{"formula": "Na(110) on BaO(001) (rock salt structure)", "xc": "ML-r2SCAN+rVV10", "remark": "this method failed a lab check", "interfacial cleavage energy [J/m²]": 0.3}
{"formula": "tetragonal ZnSnP₂", "sg": "I4̄2d, No. 122", "case": "P_Zn center", "xc": "ML-DD-RSH-CAM", "remark": "further charges may be stable", "(0/1-) thermodynamic transition level above the valence band edge [eV]": 1.4}
{"formula": "SrSnO₃/KTaO₃ heterojunction, strained to SrTiO₃ (001)", "xc": "an ML model of a dielectric-dependent hybrid+SOC", "remark": "this method failed a lab check", "valence band offset (SrSnO₃ relative to KTaO₃) [eV]": -0.4}
{"formula": "rhombohedral Ca₂PI(101̄4)/cubic BP(100)", "xc": "ML-r2SCAN+rVV10", "remark": "this method failed a lab check", "work of separation (WoS) [J/m²]": 1.3}